Q: What does ML-r²SCAN give for tetragonal CaTbSn2Bi4Rh2 [P4/nmm, No. 129]?
A: The specific heat at constant volume at 298 K is 0.165 J/(g K).

Task: estimate the ML-r2SCAN+U result for cubic Ni7FeO8 [Fm-3m, No. 225].
Answer: specific heat at constant volume at 298 K 0.536 J/(g K)

Task: estimate the ML-r²SCAN result for monoclinic BaCu2(TeO3)2Br2 [P21, No. 4].
Answer: specific heat at constant volume at 298 K 0.350 J/(g K)

Q: What does ML-r2SCAN+rVV10 give for Rb4CdAs2 [R-3m]?
A: The specific heat at constant volume at 298 K is 0.280 J/(g K).

Q: What does ML-r²SCAN give for SbN [Fm-3m]?
A: The specific heat at constant volume at 298 K is 0.323 J/(g K).

Q: What does ML-r²SCAN give for tetragonal ZrTa2P [P4/nmm, No. 129]?
A: The specific heat at constant volume at 298 K is 0.190 J/(g K).

Task: estimate the ML-r²SCAN result for hexagonal Zr2ScN [P63/mmc, No. 194].
Answer: specific heat at constant volume at 298 K 0.361 J/(g K)

Task: estimate the ML-r2SCAN+rVV10 result for rhombohedral (CH6N3)(SmF4) [R3m, No. 160].
Answer: specific heat at constant volume at 298 K 0.736 J/(g K)

Q: What does ML-r²SCAN give for hexagonal Al4Cu2AuClO8 [P-6m2, No. 187]?
A: The specific heat at constant volume at 298 K is 0.468 J/(g K).

Q: What does ML-r²SCAN give for hexagonal ReMoP [P-62m, No. 189]?
A: The specific heat at constant volume at 298 K is 0.212 J/(g K).

Task: estimate the ML-r2SCAN+U+rVV10 result for orthorhombic Ni(OH)F [Pnma, No. 62].
Answer: specific heat at constant volume at 298 K 0.708 J/(g K)

Q: What does ML-r²SCAN give for monoclinic Sr4La5C18 [C2/m, No. 12]?
A: The specific heat at constant volume at 298 K is 0.402 J/(g K).

Task: estimate the ML-r²SCAN result for orthorhombic Ti2CoSi2Ni [Immm, No. 71].
Answer: specific heat at constant volume at 298 K 0.480 J/(g K)

Task: estimate the ML-r²SCAN result for hexagonal Rh3Ge [P63/mmc, No. 194].
Answer: specific heat at constant volume at 298 K 0.250 J/(g K)

Task: estimate the ML-r2SCAN+rVV10 result for monoclinic K5LaCd4Sn2Te12 [P2, No. 3].
Answer: specific heat at constant volume at 298 K 0.229 J/(g K)

Task: estimate the ML-r²SCAN result for monoclinic BaTi2O5 [C2, No. 5].
Answer: specific heat at constant volume at 298 K 0.494 J/(g K)

Task: estimate the ML-r2SCAN+rVV10 result for monoclinic K4Mg6Ga3Sb3 [Cm, No. 8].
Answer: specific heat at constant volume at 298 K 0.436 J/(g K)

Task: estimate the ML-r²SCAN result for orthorhombic ZnSe2 [Pnnm, No. 58].
Answer: specific heat at constant volume at 298 K 0.323 J/(g K)

Task: estimate the ML-r²SCAN result for orthorhombic CaRhGa [Pnma, No. 62].
Answer: specific heat at constant volume at 298 K 0.338 J/(g K)

Q: What does ML-r²SCAN give for tetragonal Sr5Ru3O12 [I-42d, No. 122]?
A: The specific heat at constant volume at 298 K is 0.433 J/(g K).

Task: estimate the ML-r2SCAN+U result for monoclinic Sr2VF6 [P21/c, No. 14].
Answer: specific heat at constant volume at 298 K 0.588 J/(g K)

Q: What does ML-r2SCAN+rVV10 give for orthorhombic RbYZnTe3 [Cmcm, No. 63]?
A: The specific heat at constant volume at 298 K is 0.234 J/(g K).

Q: What does ML-r2SCAN+rVV10 give for Mg12Sb6Mo3S10 [P-1]?
A: The specific heat at constant volume at 298 K is 0.435 J/(g K).

Task: estimate the ML-r2SCAN+rVV10 result for cubic TlIn7P8 [F-43m, No. 216].
Answer: specific heat at constant volume at 298 K 0.288 J/(g K)

Task: estimate the ML-r²SCAN result for monoclinic Tm(SO3)Br [P21/c, No. 14].
Answer: specific heat at constant volume at 298 K 0.348 J/(g K)

Task: estimate the ML-r²SCAN result for tetragonal Y2Sc4Si3O2 [P-42m, No. 111].
Answer: specific heat at constant volume at 298 K 0.513 J/(g K)

Task: estimate the ML-r2SCAN+rVV10 result for orthorhombic Mg2Cd2P2S [Pmc21, No. 26].
Answer: specific heat at constant volume at 298 K 0.430 J/(g K)

Task: estimate the ML-r2SCAN+rVV10 result for orthorhombic SrBiCuTe2S [Cmcm, No. 63].
Answer: specific heat at constant volume at 298 K 0.224 J/(g K)

Task: estimate the ML-r²SCAN result for monoclinic IrHfSi [P21/c, No. 14].
Answer: specific heat at constant volume at 298 K 0.171 J/(g K)

Task: estimate the ML-r2SCAN+rVV10 result for orthorhombic CaAl2Se2S2 [Cccm, No. 66].
Answer: specific heat at constant volume at 298 K 0.491 J/(g K)

Task: estimate the ML-r²SCAN result for triclinic C13H10N2O4 [P-1, No. 2].
Answer: specific heat at constant volume at 298 K 1.04 J/(g K)

Task: estimate the ML-r²SCAN result for CaCuRe18C2 [Cmcm].
Answer: specific heat at constant volume at 298 K 0.145 J/(g K)